Crystal & Symmetry & Theory & Remark & Predicted VBM–CBM gap [eV] \\
\hline
Y$_{2}$GaSSeH$_{5}$ & C2 & ML-HSE06 & - & 2.8 \\
Ag$_{3}$InHfO$_{5}$ & P$\bar{3}$1m & ML-HSE06 & - & 2.1 \\
Ir$_{8}$As$_{8}$Te$_{3}$Se$_{5}$ & R3 & ML-HSE06 & - & 1.6 \\
Cs3KPo2O6 & P-3m1 & ML-DD-r2SCANH with spin-orbit coupling & - & 5.7 \\
CuZnAl$_{2}$GeSi$_{2}$BN$_{8}$ & Pc & ML-HSE06 & - & 3.7 \\
Ba2HfTe4 & P21/m & ML-HSE06 & - & 2.1 \\
Zn(OH)Br & C2/m & ML-HSE06 & - & 4.2 \\
CsCaBiBr$_{6}$ & P312 & ML-HSE06 & - & 4.5 \\
Mn$_{10}$H$_{18}$Cl$_{2}$MgN$_{6}$ & P$\bar{1}$ & ML-HSE06 & - & 2.1 \\
YPu$_{4}$O$_{10}$ & I4/m & ML-HSE06 & - & 0.3 \\
BiCrO$_{4}$ & P2/c & ML-HSE06 & - & 1.3 \\
CaV4O8 & Cm & ML-GW (G0W0 from r2SCAN) & - & 0.5 \\
RbPu2Br8 & P-1 & ML-HSE06 & - & 0.1 \\
Cr$_{5}$Sb$_{5}$S$_{4}$O$_{6}$ & P$\bar{4}$m2 & ML-HSE06 & - & 0.0 \\
CuCrF$_{5}$ & C2/c & ML-HSE06 & - & 3.9 \\
Sr2Lu4Fe3Cu3Ge2O19 & P-1 & ML-HSE06 & - & 2.2 \\
SiWO$_{5}$ & C2/c & ML-HSE06 & - & 3.6 \\
Zr3TaO & Pm-3m & ML-HSE06 & - & 0.0 \\
Dy$_{2}$CdTe$_{5}$S & P$\bar{1}$ & ML-HSE06 & 4f levels left out & 0.6 \\
PdSe$_{2}$ & P2$_{1}$/m & ML-HSE06 & - & 0.1 \\
LiGe$_{2}$P$_{3}$ & Cmc2$_{1}$ & ML-HSE06 & - & 1.8 \\
KBa3SrTl3O8 & C2/m & an ML model of an optimally tuned hybrid with spin-orbit coupling & - & 2.3 \\
Cs$_{2}$CeGdS$_{4}$ & P$\bar{3}$m1 & ML-G0W0 with spin-orbit coupling & - & 2.2 \\
K$_{6}$Sn$_{8}$SbCl$_{24}$ & C2/c & ML-HSEsol & - & 1.6 \\
NaCaTiTaO$_{6}$ & P2$_{1}$ & ML-HSE06 & - & 4.1 \\
Cu$_{7}$Ca$_{3}$O$_{10}$ & Pmmn & ML-HSE06 & - & 2.9 \\
Sr9Nd8Sm4O27 & P-1 & ML-HSE06 & 4f levels left out & 5.2 \\
NiV$_{3}$(PO$_{4}$)$_{6}$ & P1 & ML-HSE06 & - & 1.6 \\
Ra$_{9}$Y$_{2}$Ti$_{7}$Nb$_{6}$O$_{37}$ & P$\bar{4}$ & ML-HSE06 & - & 0.2 \\
C$_{5}$H$_{6}$N$_{2}$OSe & P2$_{1}$/c & ML-HSE06 & - & 3.4 \\
Zn$_{16}$Hf$_{7}$WO$_{32}$ & P321 & ML-HSE06 & - & 1.4 \\
Rb$_{6}$Pb$_{3}$SbTe & P6$_{3}$mc & ML-GW (G0W0 from r2SCAN) & - & 1.0 \\